# Surrogate-model predictions for possibly hypothetical materials (not calculations)

ML-DFT (r2SCAN) run on chromium in nickel at 750 K finished: ΔG_seg at grain boundaries = -0.18 eV
ML-DFT (r2SCAN) run on nitrogen in hexagonal close-packed cobalt at 750 K finished: ΔG_seg at grain boundaries = -0.50 eV